Crystal & Theory & Remark & Energy of formation ΔE_f [eV atom⁻¹] \\
\hline
a-H₀.₅₆Co₀.₁₉C₀.₁₃Ge₀.₁₂ (1.943 g/cm3) & ML-r²SCAN+rVV10 & a learned potential made the glass & 0.1 \\
amorphous La67Sc33 oxide & ML-r²SCAN+rVV10 & a learned potential made the glass & -3.7 \\
a-As₀.₅₃Se₀.₄₇ & ML-r²SCAN+rVV10 & a learned potential made the glass & 0.0 \\
Co₀.₆₁P₀.₂₈B₀.₁₁ metallic glass & ML-r2SCAN & a learned potential made the glass & -0.2 \\
Co₀.₅Zr₀.₃₉Sc₀.₁₁ metallic glass & ML-r2SCAN & a learned potential made the glass & -0.1 \\
amorphous hafnium tungsten silicon oxynitride (W/(Hf+W+Si) = 0.28, Si/(Hf+W+Si) = 0.19, N/(N+O) = 0.07) & ML-r²SCAN+rVV10 & a learned potential made the glass & -2.9 \\
a-Nb₀.₅₃B₀.₄₇O₂.₀₃ & ML-r²SCAN+rVV10 & a learned potential made the glass & -2.7 \\
amorphous Zn59Zr41 oxide & ML-r²SCAN+rVV10 & a learned potential made the glass & -2.6 \\
amorphous silicon lutetium oxynitride (Lu/(Si+Lu) = 0.04, N/(N+O) = 0.2) & ML-r²SCAN+rVV10 & a learned potential made the glass & -2.5 \\
a-Si₀.₅Ge₀.₄₁Sb₀.₀₉ & ML-r²SCAN+rVV10 & a learned potential made the glass & 0.2 \\
amorphous Nb26Te47Se27 & ML-r²SCAN+rVV10 & a learned potential made the glass & -0.4 \\
a-Se₀.₄₅Sb₀.₄₁Ge₀.₁₄ & ML-r²SCAN+rVV10 & a learned potential made the glass & -0.1 \\